# Properties predicted by machine learning for real and hypothetical materials

formula, space group, theory, result
tetragonal CaSO₄, I4₁/a, ML-DFT-HSE06, formation energy -2.22 eV/atom
monoclinic GaP₃Se₆, P2₁/m, ML-r2SCAN+rVV10, hole mass 0.81 m_e